Rough figures, taken from calculations and perturbed at random.

Applied to the tantalum-yttrium pair ($\mathrm{Ta_{Hf}}$–$\mathrm{Y_{Hf}}$) in HfZrO$_4$ (Pc, chemically ordered alloy) (remark: some electrons of Ta_Hf–Y_Hf(-4) may be the host's own), approximate DFT (r2SCAN) gives the metastable transition level ε(-3/-4) measured from the VBM as about 4.3 eV.
Estimated metastable transition level ε(+2/+1) measured from the VBM for the fluorine-scandium pair ($\mathrm{F_{N}}$–$\mathrm{Sc_{Ga}}$) in alpha-GaN (approximate DFT (r2SCAN)): 1.83 eV.
The approximate hybrid DFT (HSE06) result for the metastable transition level ε(+7/+6) measured from the VBM of the sulfur-lithium pair ($\mathrm{S_{O}}$–$\mathrm{Li_{i}}$) in m-HfO$_2$ (remark: S_O–Li_i(+7) may not be converged; the host may rearrange around S_O–Li_i(+7); a level of S_O–Li_i may be missing) is about 1.23 eV.
Next is a nitrogen substitutional on oxygen ($\mathrm{N_{O}}$) in HfZrO$_4$ (Pc, chemically ordered alloy), where approximate PBE0 puts the metastable transition level ε(+4/+3) measured from the VBM at about 1.59 eV.
Result for the boron-fluorine pair ($\mathrm{B_{Ge}}$–$\mathrm{F_{i}}$) in zincblende SiGe (chemically ordered alloy) (remark: B_Ge–F_i can rearrange into a lower defect), approximate DFT (r2SCAN) level, metastable transition level ε(-1/-2) measured from the VBM: about 0.45 eV.
Modelling Ba on Hf's site next to Ta on Hf's site in monoclinic HfO2 (P21/c) with approximate hybrid DFT (HSE06), one finds that the metastable acceptor ionization energy (0/-1) is 0.66 eV.
The approximate DFT (r2SCAN) functional places the metastable transition level ε(+1/0) measured from the VBM for the silicon-nitrogen pair ($\mathrm{Si_{Hf}}$–$\mathrm{N_{i}}$) in monoclinic HfO$_2$ (P2$_1$/c) at about 1.25 eV.
This section concerns the fluorine-indium pair ($\mathrm{F_{O}}$–$\mathrm{In_{Zn}}$) in wurtzite ZnO, whose metastable transition level ε(+1/0) measured from the VBM in approximate hybrid DFT (HSE06) is 2.4 eV.
Applied to the lanthanum-vacancy pair ($\mathrm{La_{Al}}$–$\mathrm{Vac_{Al}}$) in α-Al$_2$O$_3$ (R$\bar{3}$c) (remark: La_Al–v_Al(-3) may not be converged; La_Al–v_Al can rearrange into a lower defect), approximate hybrid DFT (HSE06) gives the metastable transition level ε(-2/-3) measured from the VBM as 2.53 eV.
For the metastable transition level ε(+1/0) measured from the VBM of N on O's site next to N on O's site in HfZrO4 (Pc, an ordered alloy), approximate DFT (r2SCAN) yields about 2.4 eV.
Within the approximate DFT (r2SCAN) approximation, the metastable transition level ε(-1/-2) measured from the VBM for the silicon-vacancy pair ($\mathrm{Si_{As}}$–$\mathrm{Vac_{Ga}}$) in zincblende GaAs (remark: Si_As–v_Ga can rearrange into a lower defect) takes the value about 0.07 eV.
[approximate DFT (r2SCAN)] The metastable acceptor ionization energy (0/-1) for the scandium-scandium pair ($\mathrm{Sc_{Hf}}$–$\mathrm{Sc_{Hf}}$) in HfZrO$_4$ (Pc, chemically ordered alloy) is about 1.04 eV.
The approximate DFT (r2SCAN) metastable transition level ε(-2/-3) measured from the VBM for the nitrogen-vacancy pair ($\mathrm{N_{O}}$–$\mathrm{Vac_{Al}}$) in alpha-Al$_2$O$_3$ (R$\bar{3}$c) (remark: N_O–v_Al can rearrange into a lower defect) is about 2.32 eV.
For the metastable acceptor ionization energy (0/-1) for the sodium-sodium pair ($\mathrm{Na_{Sr}}$–$\mathrm{Na_{Sr}}$) in tetragonal SrTiO$_3$ (remark: sensitive to the host's soft mode; the perfect host can distort, which the reference lacks; the host may rearrange around Na_Sr–Na_Sr(0)), the approximate hybrid DFT (HSE06) value is about 1.5 eV.
